These calculated values have been blurred a little, so none is exact.

Approximate r2SCAN meta-GGA predicts the partition energy (inside In0.5Al0.5P less inside In0.5Ga0.5P) for boron incorporated on aluminum, gallium or indium sites at the interface between In₀.₅Al₀.₅P and the In₀.₅Ga₀.₅P(001) substrate (1.55×10¹⁴ per cm²) to be about 0.08 eV.
Density functional theory with approximate r2SCAN meta-GGA puts the partition energy (inside Si less inside Si0.75Ge0.25) for Te in place of Ge or Si at the interface of Si on Si0.75Ge0.25(001) (1.66×10¹⁴ per cm²) (remark: the alloy is an ordered stand-in) at about 0.02 eV.
For a system consisting of the Cu interstitial at the interface between GaP and the Si(001) substrate (1.69×10¹⁴ per cm²), the approximate HSE06 hybrid DFT partition energy (inside GaP less inside Si) is 0.78 eV.
In approximate HSE06 hybrid DFT, the partition energy (inside Ge less inside Si) associated with Br as an interstitial at the interface of Ge on Si(110) (1.59×10¹⁴ per cm²) (remark: another sort of site lies lower) is -0.17 eV.
Method: approximate HSE06 hybrid DFT; property: partition energy (inside GaAs less inside Ge); structure: O as an interstitial at the interface of GaAs on Ge(001) (1.55×10¹⁴ per cm²) (remark: a nearly equal site gives another shift); value: about 0.47 eV.
Applied to the Cu interstitial at the interface between GaAs and the Ge(001) substrate (1.55×10¹⁴ per cm²) (remark: another sort of site lies lower), approximate HSE06 hybrid DFT gives the partition energy (inside GaAs less inside Ge) as 0.27 eV.
For C in place of As at the interface of Al0.5Ga0.5As on GaAs(001) (1.56×10¹⁴ per cm²), the partition energy (inside Al0.5Ga0.5As less inside GaAs) expected from approximate HSE06 hybrid DFT is 0.0 eV.
With approximate HSE06 hybrid DFT, the partition energy (inside Si less inside Si0.75Ge0.25) for substitutional Sb on Ge or Si sites at the Si/Si₀.₇₅Ge₀.₂₅(001) heterointerface (1.66×10¹⁴ per cm²) (remark: the alloy is an ordered stand-in) is 0.11 eV.
The partition energy (inside In0.25Ga0.75N less inside GaN) for S substituting for N at the In₀.₂₅Ga₀.₇₅N/GaN(0001) heterointerface (2.85×10¹⁴ per cm²), according to approximate HSE06 hybrid DFT, is about -0.40 eV.
What does approximate HSE06 hybrid DFT give for the partition energy (inside In0.5Al0.5P less inside In0.5Ga0.5P) of H as an interstitial at the interface of In0.5Al0.5P on In0.5Ga0.5P(001) (1.55×10¹⁴ per cm²)? 0.07 eV.
Approximate r2SCAN meta-GGA partition energy (inside In0.5Al0.5As less inside In0.5Ga0.5As) for Mn in place of Al, Ga or In at the interface of In0.5Al0.5As on In0.5Ga0.5As(001) (1.44×10¹⁴ per cm²): 0.19 eV.
We consider C substituting for As at the Al₀.₅Ga₀.₅As/GaAs(001) heterointerface (1.56×10¹⁴ per cm²), for which the approximate HSE06 hybrid DFT partition energy (inside Al0.5Ga0.5As less inside GaAs) is -0.01 eV.
With the approximate r2SCAN meta-GGA functional, the partition energy (inside AlN less inside GaN) for C substituting for N at the AlN/GaN(0001) heterointerface (2.85×10¹⁴ per cm²) works out to about 1.17 eV.
